Approximate values from a learned model

At the ML-r2SCAN+U level, NiMnF4 (Pmn2_1) shows a hole eff. mass (c direction) of 9 m_e.
At the ML-r2SCAN+U level, BaMo(PO4)2 (P-3) shows a hole eff. mass (c direction) of 12 m_e.
At the ML-r2SCAN+rVV10 level, ordered Rb0.5Li1.5S (P-3m1) shows a hole eff. mass (c direction) of 4 m_e.
At the ML-r2SCAN meta-GGA level, Sr3InN3 (P6_3/m) shows a hole eff. mass (c direction) of 1.4 m_e.